Approximate values from a learned model for possibly hypothetical materials (not calculations):

According to ML-r²SCAN, CdMg(PO4)F (C2/c) has a maximum longitudinal phonon frequency at the Gamma point of 1124 cm⁻¹.